- cubic V3Sb(100)/trigonal Ge2As2Te5(0001) stack: ML-r²SCAN+rVV10 (remark: this method failed a lab check) ideal work of separation 2.05 J/m²
- SrGeRuO5 in C2/c, #15: ML-r2SCAN average electron effective mass 1.42 mₑ
- rhombohedral KLaO2(0001) grown on cubic Ge(100): ML-r²SCAN+rVV10 with HSE06 band edges VBO (KLaO2 relative to Ge) -0.97 eV
- Ba3InSi in C2/m, (100) surface: an ML model of the study of adsorption in HSE06+D4 (starting from r²SCAN+rVV10's structures) HSE06+D4 adsorption energy of oxygen -2.17 eV